Machine-learning estimates, not calculations

{"compound": "monoclinic ZrO2", "system": "Ca on Zr's site next to Mo on Zr's site", "method": "ML-predicted HSE06", "binding energy for Ca_Zr(-2) + Mo_Zr(+1) → Ca_Zr–Mo_Zr(-1) [eV]": 0.6}
{"compound": "orthorhombic Si2N2O", "system": "Ga_O-V_Si pair", "method": "ML-predicted HSE06", "binding energy of the pair in charge state -1 [eV]": 7.39}
{"compound": "alpha-quartz SiO2", "system": "Sn-on-Si substitution next to a vacant O site", "method": "ML-estimated HSE06", "remark": "shallow levels aren't counted", "transition level below conduction band (-1/-2) [eV]": 0.29}
{"compound": "wurtzite AlN", "space_group": "P63mc", "system": "Fe on Al's site next to interstitial vanadium (V, which isn't a vacancy)", "method": "ML-predicted HSE06", "binding energy (positive if they attract) (Fe_Al(0) + vanadium_i(+1) → Fe_Al–vanadium_i(+1)) [eV]": 1.43}
{"compound": "monoclinic HfO2", "system": "Li_Hf-Zr_Hf complex", "method": "estimated HSE06", "remark": "shallow levels aren't counted", "0/-1 charge-state transition energy above the VBM [eV]": 1.12}
{"compound": "2H-WSe2", "system": "single Mo atom replacing W adjacent to Ti substituting for W", "method": "ML-estimated HSE06", "binding energy (positive if they attract) (Mo_W(0) + Ti_W(-1) → Mo_W–Ti_W(-1)) [eV]": -0.13}
{"compound": "alpha-Al2O3", "space_group": "R-3c", "system": "Hf_Al substitution paired with a Cr interstitial", "method": "ML-predicted HSE06", "remark": "shallow levels aren't counted", "thermodynamic charge transition level (-1/-2) from the valence band [eV]": 7.83}
{"compound": "fcc Au", "system": "I_Au + V_Au complex", "method": "ML-predicted r2SCAN", "hopping barrier for long-range diffusion [eV]": 0.8}